formula & functional & unrelaxed work of adhesion [J/m2] \\
\hline
1L BiOI/Ag (100) interface & ML-r2SCAN+rVV10 & 0.50 \\
monolayer HfSe2 on NiSi2(111) & ML-r2SCAN+rVV10 & 0.58 \\
1L GeS/Pt$_3$Sn (111) interface & ML-r2SCAN+rVV10 & 1.75 \\
1L MoSSe (S side down)/Au (100) interface & ML-r2SCAN+rVV10 & 0.76 \\
1L GaS/Bi (01$\bar{1}$2) interface & ML-r2SCAN+rVV10 & 0.27 \\
1L TiS$_3$/Fe (110) interface & ML-r2SCAN+rVV10 & 3.70 \\
1L arsenene/Co (10$\bar{1}$0) interface & ML-r2SCAN+rVV10 & 2.03 \\
1L arsenene/ZrSiS interface & ML-r2SCAN+rVV10 & 0.27 \\
1L WSSe (S side down)/CoSi$_2$ (110) interface & ML-r2SCAN+rVV10 & 0.57 \\
1L MoS$_2$/PdBi$_2$ interface & ML-r2SCAN+rVV10 & 0.37 \\
monolayer Bi2Se3 on Pd(111) & ML-r2SCAN+rVV10 & 1.56 \\
1L InSe/V (110) interface & ML-r2SCAN+rVV10 & 4.69 \\